Surrogate-model predictions

Within ML-predicted HSE06, a vacancy of Si next to interstitial K in α-quartz SiO2 in P3221 (remark: shallow levels aren't counted) is found to have a transition level below conduction band (-1/-2) of 2.93 eV.
A single Cu atom replacing Hf with substitutional Si on the Hf site as its nearest neighbour in hafnon, HfSiO4 was studied in ML-HSE06 (remark: shallow levels aren't counted), where its distance of the -2/-3 level below the conduction band equals 3.8 eV.
Y on Hf's site next to interstitial O in monoclinic HfO2 was studied in ML-HSE06 (remark: shallow levels aren't counted), where its CBM-referenced depth of ε(+1/0) equals 4.49 eV.
Within ML-estimated HSE06, the O vacancy adjacent to Se at a site normally held by O in InGaZnO4 in P2/m (an ordered alloy) (remark: shallow levels aren't counted) is found to have a +2/0 transition level relative to the CBM (downward) of 0.4 eV.
A complex of Ba on the La site and a Hf atom occupying a La site in hexagonal La2O3 was studied in ML-predicted HSE06 (remark: shallow levels aren't counted), where its +1/0 transition level relative to the CBM (downward) equals 4.62 eV.
Within estimated DFT-HSE06, the complex formed by vanadium at an interstitial site and vanadium at an interstitial site in Si (remark: shallow levels aren't counted) is found to have a (1+/0) defect level below the bottom of the conduction band of 0.41 eV.
The nearest-neighbour pair of the N interstitial and the Si_O substitutional defect in β-Ga2O3 in C2/m was studied in ML-predicted HSE06 (remark: shallow levels aren't counted), where its transition level below conduction band (+3/+1) equals 1.65 eV.
Within surrogate HSE06, In occupying one Si site in the first coordination shell of the Ag_Si substitutional defect in β-Si3N4 (remark: shallow levels aren't counted) is found to have a ε(-1/-2) measured down from the conduction band edge of 4.33 eV.
A nearest-neighbor pair of Mn in place of one In atom and a Li_In substitution in bixbyite In2O3 was studied in ML-predicted HSE06 (remark: shallow levels aren't counted), where its ε(0/-1) measured down from the conduction band edge equals 1.24 eV.
Interstitial Fe paired with a N atom at an interstitial site in 3C-SiC in F-43m was studied in surrogate HSE06 (remark: shallow levels aren't counted), where its ε(+2/+1) measured down from the conduction band edge equals 1.75 eV.
Within ML-estimated HSE06, the O_N-C_i complex in hexagonal GaN (remark: shallow levels aren't counted) is found to have a transition level below conduction band (+2/+1) of 2.2 eV.
Within ML-HSE06, the nearest-neighbour configuration of Ga on the C sublattice and the Mg-on-C substitution in diamond (remark: shallow levels aren't counted) is found to have a ε(+1/0) measured down from the conduction band edge of 4.19 eV.
Within ML-estimated HSE06, Sr on B's site next to a vacancy of B in bulk hexagonal BN (remark: shallow levels aren't counted) is found to have a transition level below conduction band (-1/-2) of 1.53 eV.
The W_Hf substitutional defect next to substitutional S on the O site in Hf0.5Zr0.5O2 in hafnia's polar orthorhombic form, with Hf and Zr in alternate (001) planes was studied in surrogate HSE06 (remark: shallow levels aren't counted), where its energy of the -3/-4 transition below the conduction band bottom equals 0.25 eV.
F on O's site next to Sr on Be's site in wurtzite BeO was studied in ML-predicted HSE06 (remark: shallow levels aren't counted), where its energy of the -3/-5 transition below the conduction band bottom equals 0.04 eV.
A complex of C in place of one Ge atom and substitutional Mo on the Ge sublattice in germanium was studied in ML-estimated HSE06 (remark: shallow levels aren't counted), where its distance of the +1/0 level below the conduction band equals 0.52 eV.
Chlorine substituting for nitrogen next to a germanium atom occupying an aluminum site in wurtzite AlN was studied in ML-predicted HSE06 (remark: shallow levels aren't counted), where its transition level below conduction band (+1/-1) equals 0.49 eV.
A complex of one Si atom in place of a host Sn atom and the F interstitial at nearest-neighbour separation in rutile SnO2 was studied in surrogate HSE06 (remark: shallow levels aren't counted), where its +1/0 thermodynamic level below the CBM equals 2.33 eV.
Se replacing a P atom beside Cu substituting for Ga in zinc-blende GaP in F-43m was studied in ML-HSE06 (remark: shallow levels aren't counted), where its energy of the 0/-1 transition below the conduction band bottom equals 1.85 eV.